Rough figures, taken from calculations and perturbed at random

When a complex of Ba in place of one Hf atom and Lu at a Hf site in m-HfO2 is calculated with approximate HSE06 (remark: the host may rearrange around Ba_Hf–Lu_Hf(-1); the host may rearrange around Ba_Hf(0)), the pair binding energy at total charge -1 is 0.3 eV.

When a H atom at an interstitial site beside B substituting for Si in 4H-SiC is calculated with approximate HSE06, the neutral binding energy is 4.2 eV.

When Ca on Ga's site next to P on N's site in wurtzite GaN is calculated with approximate HSE06 (remark: Ca_Ga–P_N can rearrange into a lower defect), the binding energy (positive if they attract) (Ca_Ga(0) + P_N(+1) → Ca_Ga–P_N(+1)) is 1.18 eV.